A fitted model's guesses for possibly hypothetical materials

## rhombohedral La5CTe4 in R-3, no. 148
ML-r²SCAN+rVV10 results
plasma frequency ωp: 2.51 eV

## orthorhombic SrGa2Al4 in Cmmm, no. 65
ML-r²SCAN results
plasma frequency ωp: 6.14 eV

## tetragonal Ca2MgPd4In3 in P-4m2, no. 115
ML-r²SCAN results
plasma frequency ωp: 4.96 eV

## trigonal Li3Sn9Bi11 in P-3m1, no. 164
ML-r²SCAN+rVV10, from the Fermi surface results
average plasma frequency ωp: 2.74 eV

## La4SeBr5 in C2/m
ML-r²SCAN results
plasma frequency ωp: 2.23 eV

## ThMgSeI2 in R-3m
ML-r²SCAN, from the Fermi surface results
average plasma frequency ωp: 2.24 eV

## monoclinic NiRuSe4 in P21/c, no. 14
ML-r²SCAN results
plasma frequency ωp: 0.94 eV

## tetragonal Sc2RhAg in P4/mmm, no. 123
ML-r²SCAN results
plasma frequency ωp: 5.42 eV